Output of a DFT surrogate (not first-principles results)

* La2Ni3InSn4 [P-4m2]: ML-DFT-r2SCAN spectral reflectance R(λ) at 650 nm 50.2 %
* Sc₂Pd₄As₅ [#139]: ML-DFT-r2SCAN spectral reflectance R(λ) at 650 nm 57.2 %
* Ti2SnN [R-3m]: ML-DFT-r2SCAN spectral reflectance R(λ) at 650 nm 55.4 %
* SrCaIn₄Cu₉Pt₁₇ [#25]: ML-DFT-r2SCAN spectral reflectance R(λ) at 650 nm 62.5 %
* LaAl₂Ni₂Ir₁₀Rh₈ [#139]: ML-DFT-r2SCAN spectral reflectance R(λ) at 650 nm 70.2 %
* SiNiCoRu [#216]: ML-DFT-r2SCAN spectral reflectance R(λ) at 650 nm 54.7 %
* HfZrIn₃Ge₄ [#10]: ML-DFT-r2SCAN spectral reflectance R(λ) at 650 nm 61.6 %
* In₃Ni₂Zn [#123]: ML-DFT-r2SCAN spectral reflectance R(λ) at 650 nm 63.7 %